Estimated by a model fitted to DFT

| Formula | Symmetry | Case | Method | Remark | Result |
|---|---|---|---|---|---|
| GeO2 | P3121 | Mn on interstitial sites in the +1 charge state, α-quartz | estimated HSE06 | - | rate-limiting migration barrier 0.29 eV |
| o-HfO2 | Pca21 | Fe in place of one Hf atom paired with an extra, interstitial O atom | surrogate HSE06 | shallow levels aren't counted | +2/0 level relative to the VBM 0.99 eV |
| 3C-SiC | - | interstitial W with charge +6 | surrogate r2SCAN | - | kinetic barrier to long-range diffusion 3.69 eV |
| zinc-blende InP | F-43m | Al_In-Cu_In complex | ML-HSE06 | shallow levels aren't counted | transition level above valence band (-1/-2) 0.56 eV |
| cubic GaSb | - | Fe at a Ga site paired with P at a Ga site | ML-predicted HSE06 | shallow levels aren't counted | thermodynamic charge transition level (+1/-1) from the valence band 0.62 eV |
| silicon | - | Cl interstitial beside a Pt_Si substitution | estimated HSE06 | - | neutral-state association energy 1.46 eV |
| Hf0.5Zr0.5O2 in hafnia's polar orthorhombic form, with Hf and Zr in alternate (001) planes | - | Mn substituting for Hf next to a N_i interstitial | estimated HSE06 | shallow levels aren't counted | transition level above valence band (-1/-2) 2.98 eV |
| ZnSe | F-43m | +2 state of mobile interstitial Sn, zinc-blende | ML-estimated r2SCAN | - | migration energy 0.97 eV |
| hexagonal La2O3 | - | complex of carbon on the oxygen site and a nitrogen atom occupying an oxygen site | ML-estimated HSE06 | - | energy gain upon C_O(+2) + N_O(-1) → C_O–N_O(+1) 2.04 eV |
| α-Al2O3 | R-3c | W_Al substitutional defect immediately neighbouring N substituting for O | ML-predicted HSE06 | - | reaction energy gain for N_O(0) + W_Al(+2) → N_O–W_Al(+2) 2.33 eV |
| zinc-blende SiGe | - | Hf on the Si sublattice in the first coordination shell of the Si vacancy, an ordered alloy | ML-predicted HSE06 | - | reaction energy gain for Hf_Si(0) + v_Si(-1) → Hf_Si–v_Si(-1) 0.38 eV |
| wurtzite AlN | - | vacancy on the nitrogen site beside arsenic in place of one nitrogen atom | surrogate HSE06 | shallow levels aren't counted | transition level above valence band (+1/0) 3.91 eV |
| bixbyite Y2O3 | - | vacancy on the oxygen site beside a beryllium atom occupying an yttrium site | ML-HSE06 | shallow levels aren't counted | location of ε(+1/0) above the valence band edge 3.85 eV |
| alpha-Ge | - | oxygen interstitial beside tantalum substituting for germanium | ML-predicted HSE06 | - | neutral-state association energy 0.46 eV |
| cubic BN | - | interstitial Co, q = +3 | ML-predicted r2SCAN | - | energy barrier for diffusion (excluding formation) 3.44 eV |
| rutile SnO2 | - | Be on Sn's site next to Ca on Sn's site | ML-HSE06 | shallow levels aren't counted | -2/-3 ionization level above the VBM 2.22 eV |
| LiTaO3 | R3c | S migration by the interstitial mechanism, rhombohedral, charge +2 | ML-estimated HSE06 | - | migration barrier 1.42 eV |
| 2H-WS2 | P63/mmc | Mo substituting for W directly beside Mo on the W sublattice | ML-predicted HSE06 | - | binding energy at E_F = mid-gap -0.17 eV |
| molybdenite (MoS2) | P63/mmc | nearest-neighbour configuration of Ca substituting for Mo and the P_S substitutional defect | surrogate HSE06 | shallow levels aren't counted | 0/-1 charge-state transition energy above the VBM 0.36 eV |
| Nb | Im-3m | substitutional Bi on the Nb sublattice diffusing with a Nb vacancy, bcc | ML-r2SCAN | - | migration barrier 1.13 eV |
| rhombohedral LaAlO3 | - | Be on La's site next to Sr on Al's site | surrogate HSE06 | - | binding energy with the Fermi level at mid-gap 0.81 eV |
| rutile TiO2 | P42/mnm | Be on Ti's site next to Si on Ti's site | ML-HSE06 | shallow levels aren't counted | transition level below conduction band (+1/0) 2.91 eV |
| wurtzite GaN | - | interstitial Ga atom as a nearest neighbour of an interstitial Fe atom | ML-predicted HSE06 | shallow levels aren't counted | ε(+1/0) referenced to the valence band edge 3.07 eV |
| β-Ga2O3 | - | Nb_Ga-Y_Ga pair | ML-HSE06 | shallow levels aren't counted | location of ε(+2/+1) above the valence band edge 2.83 eV |